Surrogate-model predictions

monoclinic HfO2 (P2_1/c), N_O–N_i pair
functional: ML-HSE06
binding energy of the complex (positive = bound) for (N_O–N_i)•••••• from N_O•••• + N_i••: -0.49 eV